Surrogate-model predictions

| Formula | Functional | Remark | Work of separation [J/m²] |
|---|---|---|---|
| fcc Ni(100)/vacancy-ordered double perovskite Cs₂ZrCl₆(111) interface | ML-estimated r2SCAN+rVV10 | this method failed a lab check: work of separation | 0.48 |
| orthorhombic Mg₂SiO₄(101)/tetragonal CdGeAs₂(100) interface | ML-estimated r2SCAN+rVV10 | - | 1.39 |